Surrogate-model predictions

Task: estimate the ML-estimated r2SCAN+rVV10 result for the monoclinic TaON(100)/C54 RuAl$_{2}$(101) interface.
Answer: work of separation W$_{sep}$ 1.73 J m⁻²

Task: estimate the ML-estimated r2SCAN+rVV10 result for the hexagonal Zr(10$\bar{1}$0)/cubic antiperovskite Sr$_{3}$BiN(110) interface (remark: this method failed a lab check: work of separation).
Answer: work of separation W$_{sep}$ 1.2 J m⁻²

Q: What does ML-estimated r2SCAN+rVV10 give for the rhombohedral CaCN$_{2}$(01$\bar{1}$2)/chalcopyrite CaGeN$_{2}$(100) interface?
A: The work of separation W$_{sep}$ is 1.38 J m⁻².

Q: What does ML-estimated r2SCAN+rVV10 give for the orthorhombic BaAg$_{2}$(011)/cubic CdS(110) interface (remark: this method failed a lab check: work of separation)?
A: The work of separation W$_{sep}$ is 1.07 J m⁻².

Task: estimate the ML-estimated r2SCAN+rVV10 result for the tetragonal AcOBr(001)/emplectite BiCuS$_{2}$(001) interface.
Answer: work of separation W$_{sep}$ 0.25 J m⁻²

Task: estimate the ML-estimated r2SCAN+rVV10 result for the cubic SrTiO$_{3}$(110)/double perovskite Ca$_{3}$WO$_{6}$(001) interface.
Answer: work of separation W$_{sep}$ 1.63 J m⁻²

Task: estimate the ML-estimated r2SCAN+rVV10 result for the cubic CoGa(110)/tetragonal Mo$_{5}$Si$_{3}$(110) interface.
Answer: work of separation W$_{sep}$ 3.66 J m⁻²

Task: estimate the ML-estimated r2SCAN+rVV10 result for Mo(110) on Si-ended V3Si(111) (A15 structure) (remark: this method has passed no lab check, and failed one on pairs that react).
Answer: work of separation W$_{sep}$ 4.53 J m⁻²